Estimates, from a fitted model

# ML-estimated highest phonon frequency [cm⁻¹]; ML-estimated formation enthalpy [eV/atom]
Na7Ni2O6: 627, -1.5
RuPd₃Y₄O₁₄: 691, -2.3
CBr₄F: 1202, -0.24
Fe₃B₇BrO₁₃: 1281, -2.3
Rb₂LiIn₀.₉₉Ce₀.₀₁F₆: 515, -3.1
Cs₂Se₂O₇ (Aea2, orthorhombic): 952, -1.3
In₅C₃N (P6₃/mmc, hexagonal): 850, 0.38
AgVSi₂O₆: 1065, -2.6
Ga₂.₃Ge₀.₇O₄: 852, -2.1
NbAsS: 390, -0.9
Au₄Fe₀.₆In₂.₄ (Fd3̄m, cubic): 176, -0.13
AgSbMo₂O₈: 945, -1.6
NaH2(BrO3)3: 1412, -0.42
RbGaN₄H₈ (P4/n, tetragonal): 3313, -0.37
PdKRbN₂: 977, -0.23
BiPdO₂ (R3̄m, rhombohedral): 628, -0.9
FeMnB₂O₆: 1290, -2.3
Hg₃Sc₃Li₈P₄O₂₀: 1073, -2.6
Yb₅F₃Se: 242, -2.5
LaAl3B4O12: 1367, -3.2
Au₈Ge: 149, 0.02
Mo2H8N2O7 (C2/c): 2752, -1.1
TlZrCs₂F₇: 518, -3.3
Sn₀.₈₉Cu₀.₁₁O₂: 792, -1.8
Ge₀.₉₈V₀.₀₂O₂: 933, -2.0
Pd₂Zn₂Sr: 205, -0.57
BaTl₂O₂: 432, -1.6
Ca₇H₁₂Cl₂ (P6̄, hexagonal): 1274, -0.9
CuSm₂Ge₆ (Amm2, orthorhombic): 242, -0.52
PdCo₂ZnBa₂F₁₄: 638, -2.8
Mo₂Sn₃Mg₃Yb₂O₁₆: 781, -2.6
Pb₂Nb₂Cs₄O₉: 800, -2.2